{"formula": "C20H18BaO", "sg": "P21", "xc": "ML-hybrid DFT (HSE06)", "predicted minimum direct energy gap [eV]": 3.86}
{"formula": "Bi2TeSe5", "sg": "P-3", "xc": "ML-hybrid DFT (HSE06)", "predicted minimum direct energy gap [eV]": 0.91}
{"formula": "Rb2CrMoBr6Cl3", "sg": "P-1", "xc": "ML-hybrid DFT (HSE06)", "predicted minimum direct energy gap [eV]": 2.40}
{"formula": "C22H24Zn2N10O12S2", "sg": "P-1", "xc": "ML-hybrid DFT (HSE06)", "predicted minimum direct energy gap [eV]": 4.16}